a-Zr0.9Ti0.1O2 on WSe2 monolayer was studied in ML-r2SCAN with hybrid band edges (remark: a learned potential made the glass; this method failed a lab check), where its electron barrier equals 0.85 eV.